Machine-learning estimates, not calculations

[estimated r2SCAN] monoclinic HfO₂ (P2₁/c, #14), Bᵢ migration, singly negative: migration barrier = 1.73 eV